Properties predicted by machine learning for possibly hypothetical materials (not simulated directly)

Within ML-r2SCAN shifted to the HSE06 gap, SrAgAlF6 in P-31c is found to have an Abbe's number of 90.

Within ML-r2SCAN shifted to the HSE06 gap, NaHgS3 in P2_1/c is found to have an Abbe's number of 9.2.

Within ML-r2SCAN+U shifted to the HSE06 gap, Cs2Fe3CaF10 in P-1 is found to have an Abbe's number of 65.

potassium hexafluoroniobate in R-3 was studied in ML-r2SCAN shifted to the HSE06 gap, where its Abbe's number equals 59.8.

Ba5Re3O15(ClO3) in P6_3cm was studied in ML-r2SCAN shifted to the HSE06 gap, where its Abbe's number equals 28.7.

CsLa(SeO4)2 in Pmm2 was studied in ML-r2SCAN shifted to the HSE06 gap, where its Abbe's number equals 52.8.

ZrAg2OsH8 in P4_2/mmc was studied in ML-r2SCAN shifted to the HSE06 gap, where its Abbe's number equals 9.2.

Sr6B2AsPO6 in C2/c was studied in ML-r2SCAN shifted to the HSE06 gap, where its Abbe's number equals 9.0.

Gd3GaS6 in Cmc2_1 was studied in ML-r2SCAN shifted to the HSE06 gap, where its Abbe's number equals 13.9.

Within ML-r2SCAN+U shifted to the HSE06 gap, Gd2CoGeO6 in P2_1/c is found to have an Abbe's number of 42.8.

Cs3MnF7 in P6_3mc was studied in ML-r2SCAN+U shifted to the HSE06 gap, where its Abbe's number equals 47.3.

C7H6O2Cr5 in P2_1 was studied in ML-r2SCAN+rVV10 shifted to the HSE06 gap, where its Abbe's number equals 7.0.

Within ML-r2SCAN+U shifted to the HSE06 gap, LiCrPO4 in P2_1/m is found to have an Abbe's number of 54.9.

CH3S4NaO2 in P21/c was studied in ML-r2SCAN+rVV10 shifted to the HSE06 gap, where its Abbe's number equals 15.1.

C6H12O2N2 in P-1 was studied in ML-r2SCAN+rVV10 shifted to the HSE06 gap, where its Abbe's number equals 54.9.

Within ML-r2SCAN shifted to the HSE06 gap, NaAc(CO3)2 in C2/c is found to have an Abbe's number of 64.

Na4Ca3Zn4CdO10 in P4_32_12 was studied in ML-r2SCAN shifted to the HSE06 gap, where its Abbe's number equals 22.1.

NF3·HF in P-1 was studied in ML-r2SCAN shifted to the HSE06 gap, where its Abbe's number equals 98.

HoGeSbO6 in P4_2nm was studied in ML-r2SCAN shifted to the HSE06 gap, where its Abbe's number equals 43.6.

Within ML-r2SCAN+rVV10 shifted to the HSE06 gap, Mg(PO3)(OH) in P2_1/c is found to have an Abbe's number of 93.

Within ML-r2SCAN+U shifted to the HSE06 gap, NiTiMoO6 in P2/c is found to have an Abbe's number of 12.0.

Si(SeO3)2 in R3 was studied in ML-r2SCAN+rVV10 shifted to the HSE06 gap, where its Abbe's number equals 38.7.

LiReO2F4 in P2_1/c was studied in ML-r2SCAN+rVV10 shifted to the HSE06 gap, where its Abbe's number equals 29.4.

Within ML-r2SCAN+U shifted to the HSE06 gap, ScInCr2O8 in P1 is found to have an Abbe's number of 9.1.

Within ML-r2SCAN+rVV10 shifted to the HSE06 gap, Si8H12F6N4O6Te2Ba in P-1 is found to have an Abbe's number of 37.8.

Within ML-r2SCAN shifted to the HSE06 gap, Ba2H3At in P-3m1 is found to have an Abbe's number of 13.9.

Within ML-r2SCAN shifted to the HSE06 gap, C42H22O2N6S8 in P-1 is found to have an Abbe's number of 8.0.

Within ML-r2SCAN+rVV10 shifted to the HSE06 gap, Ba2RaS3 in Immm is found to have an Abbe's number of 14.6.

Within ML-r2SCAN shifted to the HSE06 gap, Ti7Mo(CO3)16 in P-1 is found to have an Abbe's number of 12.4.

Mg2MnF6 in P-31m was studied in ML-r2SCAN+U shifted to the HSE06 gap, where its Abbe's number equals 102.

Within ML-r2SCAN+U shifted to the HSE06 gap, Ba2NiTe4O10Cl2 in P-1 is found to have an Abbe's number of 27.8.

Within ML-r2SCAN+U shifted to the HSE06 gap, Ra3MnTa2Te9 in P1 is found to have an Abbe's number of 7.3.